Surrogate-model predictions

Task: estimate the ML-HSE06 result for one Al atom in place of a host La atom with As at a site normally held by La as its nearest neighbour in hexagonal La2O3 (remark: shallow levels aren't counted).
Answer: energy of the 0/-2 transition below the conduction band bottom 1.51 eV

Q: What does ML-predicted HSE06 give for Mn on the Hf sublattice immediately neighbouring W occupying one Hf site in monoclinic HfO2 (P21/c) (remark: shallow levels aren't counted)?
A: The +1/0 level below the conduction band minimum is 3.27 eV.

Task: estimate the ML-predicted HSE06 result for a nearest-neighbor pair of a Sn atom occupying an Al site and Mo in place of one Al atom in alpha-Al2O3 (remark: shallow levels aren't counted).
Answer: CBM-referenced depth of ε(+3/+2) 5.93 eV